Cu(111) [Fm-3m]/AlGa3N4(010) [Cm] [wurtzite (11-20)] stack | ML-r2SCAN+rVV10 with HSE06 band edges (remark: this method failed a lab check) | ΦBn: 1.60 eV
W2MgC3 [C2/m] | ML-PBEsol+SOC | electron-phonon resistivity at 300 K: 75 micro-ohm cm
Ga15ScAg16Se8S24 [P-1], (001)-oriented surface | ML-r²SCAN | E_surf: 0.42 J/m²
amorphous Ge38Te55Se7 | ML-r2SCAN with HSE06's shift (remark: a learned potential made the glass; this method failed a lab check) | predicted Eg (Tauc): 0.47 eV
amorphous Si55Ta45 oxynitride with 31% N | an ML model of a learned potential | mass density: 4.96 g/cm3
RhNiY3 [P2_1/m] | ML-r²SCAN | incompressibility: 71 GPa
Y4CaSrTe4S4 [P2/m] | ML-r2SCAN+rVV10 | ΔHf: -2.11 eV atom⁻¹
Cu(111) on ThO2(111) (fluorite structure) | ML-r2SCAN+rVV10 with HSE06 band edges | ΦBn: 2.56 eV